- Nd2Co3Ga (R-3m): ML-r2SCAN plasma energy 2.9 eV